Estimated by a model fitted to DFT

estimated r2SCAN+rVV10 run on Ti2AlN (0001) [P63/mmc] on an Au (100) [Fm-3m] substrate finished: ideal work of separation = 4.51 J/m2
estimated r2SCAN+rVV10 run on Cmcm YSi(010) on I-4 Ni3P(110) finished: ideal work of separation = 2.8 J/m2
estimated r2SCAN+rVV10 run on I4/mmm MoSi2(001) on P-1 Ca2V2O7(101) (remark: this method failed a lab check: work of separation) finished: ideal work of separation = 1.05 J/m2
estimated r2SCAN+rVV10 run on MoSi2 (110) [I4/mmm] on a RuO2 (101) [P42/mnm] substrate finished: ideal work of separation = 2.88 J/m2
estimated r2SCAN+rVV10 run on Fm-3m Ca(110) on Fm-3m CaSe(100) (remark: this method failed a lab check: work of separation) finished: ideal work of separation = 0.55 J/m2
estimated r2SCAN+rVV10 run on NbIr (101) [P4/mmm] on a PaAs2 (001) [P4/nmm] substrate finished: ideal work of separation = 2.81 J/m2
estimated r2SCAN+rVV10 run on Zr3GeO8 (101) [I-42m] on a GaN (11-20) [P63mc] substrate finished: ideal work of separation = 1.62 J/m2
estimated r2SCAN+rVV10 run on TaN (100) [Fm-3m] on a NbAu2 (10-10) [P6/mmm] substrate finished: ideal work of separation = 3.22 J/m2
estimated r2SCAN+rVV10 run on Ca2PI (10-14) [R-3m] on a Li2AgSb (110) [F-43m] substrate finished: ideal work of separation = 0.7 J/m2
estimated r2SCAN+rVV10 run on MnAs (10-10) [P63/mmc] on a Ba3SnO (110) [Pm-3m] substrate finished: ideal work of separation = 1.04 J/m2
estimated r2SCAN+rVV10 run on BaZnO2 (10-10) [P3121] on an InSe (0001) [R3m] substrate finished: ideal work of separation = 0.4 J/m2
estimated r2SCAN+rVV10 run on P-3m1 BaMg2Bi2(0001) on R-3c Al2O3(0001) finished: ideal work of separation = 2.11 J/m2
estimated r2SCAN+rVV10 run on Fddd TiSi2(111) on Pm-3m CoGa(110) finished: ideal work of separation = 2.89 J/m2
estimated r2SCAN+rVV10 run on Pm-3m Ti3AlC(111) on Fm-3m CaSe(100) (remark: this method failed a lab check: work of separation) finished: ideal work of separation = 1.11 J/m2
estimated r2SCAN+rVV10 run on Fe4N (110) [Pm-3m] on a FeP2 (010) [Pnnm] substrate (remark: this method failed a lab check: work of separation) finished: ideal work of separation = 3.24 J/m2
estimated r2SCAN+rVV10 run on ScSb (100) [Fm-3m] on a HfN (100) [Fm-3m] substrate finished: ideal work of separation = 1.37 J/m2